{"compound": "CaCO3", "space_group": "Cmcm", "method": "ML-DFT-r2SCAN", "remark": "without LO-TO splitting", "highest Γ-point phonon frequency [cm^-1]": 1566}
{"compound": "BiCr2TlRbO6", "space_group": "P-4", "method": "ML-DFT-HSE06", "predicted electronic band gap [eV]": 2.61}
{"compound": "glassy Si-Zn-B-O (cation ratio Si:Zn:B = 60:26:14)", "method": "ML-DFT-r2SCAN", "remark": "a learned potential made the glass", "dielectric constant κ (static)": 5.32}
{"compound": "Fm-3m NdSb(100) covered by P-4m2 AlInAs2(100) [zincblende (110)]", "method": "ML-r²SCAN+rVV10", "remark": "this method failed a lab check", "interfacial work of separation [J m-2]": 0.68}
{"compound": "Pmmn Cu3Sn(001)/P-3m1 SnS2(0001)", "method": "ML-r²SCAN+rVV10 with HSE06 band edges", "remark": "this method failed a lab check", "φBn [eV]": 0.34}
{"compound": "YZn12/GaSb(001) Schottky junction", "method": "ML-DFT-r2SCAN", "γ_int [J m-2]": 0.66}
{"compound": "TmTbCN2O2", "space_group": "P-1", "system": "calculated at 300 K", "method": "ML-DFT-r2SCAN", "κL (isotopically pure) [W/(m·K)]": 5.9}
{"compound": "Ir2AgCuZn4Al10Ti2", "space_group": "P4/nmm", "method": "ML-DFT-r2SCAN", "electrical resistivity at 300 K [micro-ohm cm]": 19.9}
{"compound": "In0.375Al0.625As0.875Sb0.125/Zn0.625Mg0.375Se0.5625Te0.4375 heterojunction, coherently strained to (001)-oriented InP", "method": "ML-HSE06 with spin–orbit coupling", "remark": "this method failed a lab check", "valence band offset Ev(In0.375Al0.625As0.875Sb0.125) − Ev(Zn0.625Mg0.375Se0.5625Te0.4375) [eV]": 0.53}
{"compound": "Y-Rh-Ir-Cu compound Y4Rh2IrCu", "space_group": "P4/mmm", "system": "neutral missing iridium atom, iridium-rich environment", "method": "ML-DFT-r2SCAN", "E_f [eV]": 1.64}
{"compound": "Ca4In3Ge3Ir7", "space_group": "P-62m", "method": "ML-DFT-r2SCAN", "formation energy [eV per atom]": -0.55}
{"compound": "CrTi3C2O2", "space_group": "P-1", "method": "ML-DFT-r2SCAN", "electrical resistivity at 300 K [micro-ohm cm]": 74}
{"compound": "Al4CdSb4Se", "space_group": "R3m", "system": "selenium on the antimony site", "method": "ML-DFT-HSE06", "remark": "further charges may be stable", "E(+1/0) - E_VBM [eV]": 1.57}
{"compound": "WS2 (tungsten sulfide)", "space_group": "P6_3/mmc", "system": "(0001) surface", "method": "ML-r²SCAN+D4", "valence band maximum below the vacuum level [eV]": 5.58}
{"compound": "Ga0.8125Al0.1875N/In0.3125Al0.4375Ga0.25N heterojunction, coherently strained to (0001)-oriented GaN", "method": "ML-HSE06 with spin–orbit coupling", "remark": "this method failed a lab check", "conduction band offset Ec(In0.3125Al0.4375Ga0.25N) − Ec(Al0.1875Ga0.8125N) [eV]": -0.62}
{"compound": "Ibam SiS2(100)/I4_1/amd YPO4(100) interface", "method": "ML-r²SCAN+rVV10 with HSE06 band edges", "valence band offset Ev(SiS2) − Ev(YPO4) [eV]": 1.74}
{"compound": "Pb2BrClF2", "space_group": "P4mm", "system": "(110) surface", "method": "ML-r²SCAN+rVV10", "surface energy per unit area [J m-2]": 0.44}
{"compound": "BaHf0.75Ti0.25O3/LaGa0.5In0.5O3 on Sr0.5Pb0.5HfO3(001)", "method": "an ML model of a dielectric-dependent hybrid with spin–orbit coupling", "remark": "this method failed a lab check", "valence band offset Ev(BaHf0.75Ti0.25O3) − Ev(LaGa0.5In0.5O3) [eV]": -0.13}
{"compound": "MoPt2Si3/4H-SiC(000-1) Schottky junction", "method": "ML-DFT-r2SCAN", "γ_int [J m-2]": 1.36}
{"compound": "BeMn2Mg4C7N14 (100)", "space_group": "P2_1", "method": "ML-DFT-r2SCAN", "valence band maximum below the vacuum level [eV]": 4.84}
{"compound": "Ta2RuO6 (tantalum ruthenium oxide)", "space_group": "P4_2/mnm", "method": "ML-PBEsol+U", "static dielectric constant": 35.0}
{"compound": "Ca2TiZnS5 (calcium titanium zinc sulfide)", "space_group": "P-4m2", "system": "(101) surface", "method": "ML-r²SCAN+rVV10", "surface energy per unit area [J m-2]": 0.60}
{"compound": "R-3m B(01-12)/I4/mmm Ca4P2O(001) interface", "method": "ML-r²SCAN+rVV10 with HSE06 band edges", "valence band offset Ev(B) − Ev(Ca4P2O) [eV]": 1.02}
{"compound": "SrLaAlSiO6", "space_group": "F-43m", "system": "neutral O vacancy, O-rich", "method": "ML-DFT-r2SCAN", "E_f [eV]": 6.83}
{"compound": "SrZrRhIr", "space_group": "F-43m", "system": "(211) surface", "method": "ML-DFT-r2SCAN", "surface energy per unit area [J m-2]": 1.04}
{"compound": "Pb0.5Ca0.5HfO3/Sr0.5Ba0.5TiO3 heterojunction, coherently strained to (001)-oriented Ba0.5Sr0.5ZrO3", "method": "an ML model of a dielectric-dependent hybrid with spin–orbit coupling", "remark": "this method failed a lab check", "valence band offset Ev(Ca0.5Pb0.5HfO3) − Ev(Ba0.5Sr0.5TiO3) [eV]": 0.40}
{"compound": "Sr4NiHfO8 (strontium nickel hafnium oxide)", "space_group": "Cmmm", "system": "(010) surface, from the bulk band edges", "method": "ML-r²SCAN+U", "valence band maximum below the vacuum level [eV]": 3.98}
{"compound": "Ca2PdIr3O12", "space_group": "C2", "method": "ML-DFT-r2SCAN", "predicted electronic band gap [eV]": 0.00}
{"compound": "LaTi4W2", "space_group": "I4/mmm", "method": "ML-DFT-r2SCAN", "electrical resistivity at 300 K [micro-ohm cm]": 83}
{"compound": "InAgGeS4", "space_group": "I-4", "method": "ML-DFT-HSE06", "predicted electronic band gap [eV]": 2.65}
{"compound": "Co2TiSi (cobalt titanium silicide)", "space_group": "I4/mmm", "method": "ML-DFT-r2SCAN", "electrical resistivity at 300 K [micro-ohm cm]": 27.2}
{"compound": "Ti8ZnIn2SnO22", "space_group": "C2221", "method": "ML-DFT-r2SCAN", "shear modulus [GPa]": 78}